Surrogate-model predictions

We ran ML-r²SCAN+rVV10 on TaB(010) [Cmcm] grown on Al(111) [Fm-3m] and found that its work of separation is 4 J/m².